Estimates, from a fitted model

Each compound, then its ML-estimated melting point [K]
Cu-In compound CuIn₃, 528
Br13Os2Rb4Tl, 718
iron(III) selenide (Fe₂Se₃), 1050
MnFeSiO₄, 1527
Li₁₃AlTi₂N₆Br₆, 1114
Pr-Ti-Ni compound PrTiNi₂, 1274
In₁₂GeO₂₀ [I23], 1852
lithium hafnium oxide (Li₈HfO₆), 1602
Cs₃BCl₆, 638
lithium zirconium iron fluoride (Li₈Zr₂Fe₃F₂₂), 1018
Sm26Mn8Al9, 1078
copper bismuth oxide (Cu₃BiO₄) [I-42m], 1203
sodium aluminum oxide (NaAl₃O₈), 1318
Pd-Cd compound Pd₂Cd, 1437
S₃Te, 527
Mo-Pd compound MoPd₈, 1581
barium strontium fluoride (Ba₀.₇₄Sr₀.₂₆F₂), 1558
Tl8Fe3Si3Sn2S17, 992
Gd-Au compound Gd₂Au₁₇, 1377
potassium tin iodide (K₂SnI₆), 668
potassium zinc chloride (KZnCl₃), 582
LaNb, 1449
Rb₃Mn₂Cr₂Br₁₂Cl₇, 598
Er-Mg compound ErMg₃, 1096
Rb₂SeF₆, 721
europium bismuth oxide (Eu₂Bi₂O₅) [P2₁/c], 1558
strontium lithium selenide (SrLi₂Se₂), 1577
Cr-Rh compound Cr₅Rh₃, 1771
TiHBrO5, 738
rubidium calcium chloride (RbCaCl₃), 1032
Mg-Al compound Mg₅Al₃, 867
cesium scandium bromide (Cs₃ScBr₆) [Fm-3m], 1002